Values estimated by a neural network for possibly hypothetical materials (not simulated directly)

[ML-DFT (r2SCAN)] Ba3Pd7B2 (space group R-3m): shear modulus = 32.7 GPa
[ML-r²SCAN+rVV10] CsAl6Te7 (space group No. 148): shear modulus = 10.9 GPa